| crystal | theory | energy per unit area to separate the interface into unrelaxed slabs [J/m²] |
|---|---|---|
| TiN (100)/1L-SnSe2 | ML-r²SCAN+rVV10 | 1.16 |
| Rh (111)/1L-ZrSe2 | ML-r²SCAN+rVV10 | 1.57 |
| monolayer SnSe2 on TaSe2 | ML-r²SCAN+rVV10 | 0.24 |
| Ta (111)/1L-HfS2 | ML-r²SCAN+rVV10 | 2.43 |